amorphous Ge–As–S (8 at.% Ge, 23 at.% As and 69 at.% S) | ML-r²SCAN+D3 (remark: a learned potential made the glass) | E_form: -0.09 eV atom⁻¹
amorphous Ga–Ca–Se–S (6 at.% Ga, 3 at.% Ca, 47 at.% Se and 44 at.% S) | ML-r²SCAN+D3 (remark: a learned potential made the glass) | E_form: -0.04 eV atom⁻¹
amorphous Ta0.53Si0.47Ox | ML-r2SCAN meta-GGA (remark: a learned potential made the glass) | E_form: -2.93 eV atom⁻¹
amorphous Ga–Si–Se–S (5 at.% Ga, 3 at.% Si, 28 at.% Se and 64 at.% S) | ML-r²SCAN+D3 (remark: a learned potential made the glass) | E_form: -0.04 eV atom⁻¹
amorphous Si–As–Se–S (8 at.% Si, 26 at.% As, 43 at.% Se and 23 at.% S) | ML-r²SCAN+D3 (remark: a learned potential made the glass) | E_form: -0.14 eV atom⁻¹
amorphous Si90La5Ti2Ru3 oxide | ML-r2SCAN meta-GGA (remark: a learned potential made the glass) | E_form: -2.93 eV atom⁻¹
amorphous Si-Ta-Ti-O-N (cation ratio Si:Ta:Ti = 48:42:10, N/(N+O) = 0.4) | ML-r2SCAN meta-GGA (remark: a learned potential made the glass) | E_form: -2.10 eV atom⁻¹
amorphous Ge–Si–Te–Se (22 at.% Ge, 9 at.% Si, 43 at.% Te and 26 at.% Se) | ML-r²SCAN+D3 (remark: a learned potential made the glass) | E_form: -0.07 eV atom⁻¹
amorphous As–Se–S (19 at.% As, 24 at.% Se and 57 at.% S) | ML-r²SCAN+D3 (remark: a learned potential made the glass) | E_form: 0.04 eV atom⁻¹
amorphous Ga–Si–Te (13 at.% Ga, 8 at.% Si and 79 at.% Te) | ML-r²SCAN+D3 (remark: a learned potential made the glass) | E_form: -0.03 eV atom⁻¹
amorphous Ga38Si11Se38S13 | ML-r²SCAN+D3 (remark: a learned potential made the glass) | E_form: -0.54 eV atom⁻¹
amorphous Si-Sc-Y-O-N (cation ratio Si:Sc:Y = 43:32:25, N/(N+O) = 0.3) | ML-r2SCAN meta-GGA (remark: a learned potential made the glass) | E_form: -2.78 eV atom⁻¹
amorphous Si0.7Sr0.17Ti0.13Ox | ML-r2SCAN meta-GGA (remark: a learned potential made the glass) | E_form: -3.03 eV atom⁻¹
amorphous La61Sc20Si19 oxide | ML-r2SCAN meta-GGA (remark: a learned potential made the glass) | E_form: -3.47 eV atom⁻¹
amorphous Si9Ga8S83 | ML-r²SCAN+D3 (remark: a learned potential made the glass) | E_form: -0.22 eV atom⁻¹
amorphous Si0.69Y0.17La0.14Ox | ML-r2SCAN meta-GGA (remark: a learned potential made the glass) | E_form: -3.18 eV atom⁻¹
amorphous Al0.66Mg0.17Si0.09Ti0.08Ox | ML-r2SCAN meta-GGA (remark: a learned potential made the glass) | E_form: -3.08 eV atom⁻¹
amorphous La0.45Al0.45Si0.1Ox | ML-r2SCAN meta-GGA (remark: a learned potential made the glass) | E_form: -3.40 eV atom⁻¹
amorphous Si-Sc-O-N (cation ratio Si:Sc = 67:33, N/(N+O) = 0.3) | ML-r2SCAN meta-GGA (remark: a learned potential made the glass) | E_form: -2.53 eV atom⁻¹
amorphous Sb85Y15 oxynitride with 9% N | ML-r2SCAN meta-GGA (remark: a learned potential made the glass) | E_form: -1.82 eV atom⁻¹
amorphous Si52La40Al8 oxynitride with 23% N | ML-r2SCAN meta-GGA (remark: a learned potential made the glass) | E_form: -2.83 eV atom⁻¹
amorphous Si0.63Ti0.27Al0.1Ox | ML-r2SCAN meta-GGA (remark: a learned potential made the glass) | E_form: -2.96 eV atom⁻¹
amorphous Si-Al-La-O-N (cation ratio Si:Al:La = 48:27:25, N/(N+O) = 0.2) | ML-r2SCAN meta-GGA (remark: a learned potential made the glass) | E_form: -2.79 eV atom⁻¹
amorphous Si-Al-O-N (cation ratio Si:Al = 56:44, N/(N+O) = 0.17) | ML-r2SCAN meta-GGA (remark: a learned potential made the glass) | E_form: -2.62 eV atom⁻¹